Q: What does ML-r2SCAN meta-GGA give for the 6H-SiC(0001)–Ca2N interface?
A: The specific interfacial energy is 1.1 J/m^2.

Q: What does an ML model of the study of a defect (r2SCAN, against HSE06's band edges) give for hydrogen at an interstitial site (H_i) in CuGaOS (space group P21/c, monoclinic) (remark: further charges may be stable)?
A: The mid-gap defect formation energy in the most favourable chemical-potential limit is 1.4 eV.

Task: estimate the ML-r2SCAN+rVV10 with HSE06 band edges result for Fm-3m ThN(100) on P63/mmc MoSe2(0001) (remark: this method failed a lab check).
Answer: n-type Schottky barrier height 0.5 eV

Task: estimate the ML-r2SCAN+U result for the (001) surface plane of K2NiMo2O8 (potassium nickel molybdenum oxide) (space group P4/n, tetragonal).
Answer: VBM depth below vacuum 6.0 eV

Task: estimate the ML-RPBE result for the (010) surface plane of Ti-Cu-Zn compound Ti2Cu2Zn (space group Cmcm, orthorhombic).
Answer: H adsorption energy (RPBE) -0.4 eV

Q: What does ML-r2SCAN+rVV10 give for amorphous W12Se35S53 (remark: a learned potential made the glass)?
A: The modulus of elasticity in tension is 14 GPa.

Q: What does ML-HSE06+SOC give for the In0.375Al0.625As0.3125Sb0.6875/ZnTe heterojunction, coherently strained to (001)-oriented InP (remark: this method failed a lab check)?
A: The CBM of the second layer relative to the first layer is 0.4 eV.

Q: What does ML-r2SCAN meta-GGA give for Gd3Sc5S12 (gadolinium scandium sulfide) (space group Ia-3d, cubic)?
A: The effective mass of electrons is 1.1 m₀.

Q: What does ML-r2SCAN+rVV10 give for amorphous Si85Sc12B3 oxynitride with 15% N (remark: a learned potential made the glass)?
A: The modulus of elasticity in tension is 86 GPa.

Task: estimate the ML-r2SCAN meta-GGA result for the (20-3) Sr12As5N2 surface (space group C2/m, monoclinic).
Answer: work function Φ 2.6 eV

Task: estimate the ML-r2SCAN meta-GGA result for the (10-14) surface plane of Hf4AlGaC2 (hafnium aluminum gallium carbide) (space group R3m, rhombohedral).
Answer: surface energy 2.1 J/m^2

Task: estimate the ML-r2SCAN meta-GGA result for a largely disordered LuZr/amorphous HfSiO4 stack, interfacial oxygen 4.5 nm⁻² (remark: a learned potential made the glass).
Answer: work of adhesion Wad for rigid separation 3.2 J/m^2